A fitted model's guesses for materials that may not exist (not first-principles results).

When BaRa2WO6 [R-3] is calculated with ML-HSE (remark: without LO-TO splitting), the highest phonon wavenumber at q = 0 (without LO–TO splitting) is 807 cm^-1.